Machine-learning estimates, not calculations

[ML-r²SCAN+rVV10] Ni₂Si(001) [Pnma] on Cu₃Sn(100) [Pmmn]: work of separation = 2.87 J/m²
[ML-r²SCAN+rVV10] ZrGe₂(021) [Cmcm] on Al₂O₃(100) [C2/m] (remark: this method failed a lab check: work of separation): work of separation = 0.34 J/m²
[ML-r²SCAN+rVV10] ZrTe(10-11) [P-6m2] on Ni(100) [Fm-3m]: work of separation = 3.5 J/m²
[ML-r²SCAN+rVV10] Au(100) [Fm-3m] on TiB₂(10-12) [P6/mmm]: work of separation = 3.28 J/m²
[ML-r²SCAN+rVV10] ThOTe(001) [P4/nmm] on ZnAl₂O₄(100) [Fd-3m]: work of separation = 1.3 J/m²
[ML-r²SCAN+rVV10] Cu₃Au(111) in contact with valentinite-type Sb₂O₃(100) (remark: this method failed a lab check: a work of adhesion's change between two substrates): work of separation = 0.52 J/m²
[ML-r²SCAN+rVV10] SiO₂(100) [P4₁2₁2] on SrGd₂O₄(001) [Pnma]: work of separation = 2.53 J/m²
[ML-r²SCAN+rVV10] FePd(101) [P4/mmm] on PtSi(100) [Pnma]: work of separation = 3.2 J/m²
[ML-r²SCAN+rVV10] Ir₃Ge₇(100) [Im-3m] on UO₃(100) [Pm-3m] (remark: this method failed a lab check: work of separation): work of separation = 1.27 J/m²
[ML-r²SCAN+rVV10] CdO(100) [Fm-3m] on Sr₃SiO(010) [Pnma]: work of separation = 1.32 J/m²
[ML-r²SCAN+rVV10] Pm-3m LaPb3(100) on P63mc MoN(10-10): work of separation = 1.92 J/m²
[ML-r²SCAN+rVV10] 4H SiC(11-20) on P21/m TiS3(001): work of separation = 0.86 J/m²
[ML-r²SCAN+rVV10] CoAl(110) in contact with rock salt-type CaO(110) (remark: this method failed a lab check: a work of adhesion's change between two substrates): work of separation = 1.52 J/m²
[ML-r²SCAN+rVV10] Fm-3m BaTe(100) on Pm-3m Sr3BiN(110): work of separation = 0.46 J/m²
[ML-r²SCAN+rVV10] Ga(010) on PbO(001) (litharge structure) (remark: this method failed a lab check: a work of adhesion's change between two substrates): work of separation = 0.43 J/m²
[ML-r²SCAN+rVV10] Ni₃Se₂(10-11) [R32] on SrZrO₃(010) [Pnma] (remark: this method failed a lab check: work of separation): work of separation = 0.99 J/m²
[ML-r²SCAN+rVV10] Ta₂Se(001) [P4/nmm] on PdHg(101) [P4/mmm]: work of separation = 0.8 J/m²
[ML-r²SCAN+rVV10] Au(111) [Fm-3m] on Ti₃Al(0001) [P6₃/mmc]: work of separation = 4.01 J/m²
[ML-r²SCAN+rVV10] Al(111) [Fm-3m] on Ho(10-11) [P6₃/mmc]: work of separation = 2.5 J/m²
[ML-r²SCAN+rVV10] Ru₇B₃(10-10) [P6₃mc] on BeSiN₂(010) [Pna2₁] (remark: this method failed a lab check: work of separation): work of separation = 2.8 J/m²
[ML-r²SCAN+rVV10] ScNi₂(111) [Fd-3m] on FePd(101) [P4/mmm]: work of separation = 3.83 J/m²
[ML-r²SCAN+rVV10] LaScO₃(100) [Pnma] on CaZrO₃(100) [Pnma]: work of separation = 3.06 J/m²
[ML-r²SCAN+rVV10] W(110) on NbB(111) (CrB structure) (remark: this method has passed no lab check, and failed one on pairs that react): work of separation = 5.25 J/m²
[ML-r²SCAN+rVV10] TiAl(110) [P4/mmm] on BiSe₂(100) [C2/m] (remark: this method failed a lab check: work of separation): work of separation = 2.29 J/m²
[ML-r²SCAN+rVV10] In(001) [I4/mmm] on BAs(110) [F-43m] (remark: this method failed a lab check: work of separation): work of separation = 1.23 J/m²
[ML-r²SCAN+rVV10] CaCd₂As₂(0001) [P-3m1] on AlP(111)A [F-43m]: work of separation = 0.9 J/m²
[ML-r²SCAN+rVV10] SrPd₅(10-10) [P6/mmm] on Ta₃B₂(111) [P4/mbm]: work of separation = 4.78 J/m²
[ML-r²SCAN+rVV10] Fm-3m HoAs(100) on Fm-3m NaBr(100) (remark: this method failed a lab check: work of separation): work of separation = 0.8 J/m²
[ML-r²SCAN+rVV10] P63/mmc TaS2(0001) on Fm-3m Rb2O(111) (remark: this method failed a lab check: work of separation): work of separation = 0.7 J/m²
[ML-r²SCAN+rVV10] Pm-3m TiTc(100) on Pmmn Ag3Sn(001): work of separation = 3.41 J/m²
[ML-r²SCAN+rVV10] Fm-3m DyH2(111) on P63/mmc Ta2AlC(0001): work of separation = 2.66 J/m²
[ML-r²SCAN+rVV10] TbNiSb(110) [F-43m] on KSmS₂(10-14) [R-3m]: work of separation = 0.89 J/m²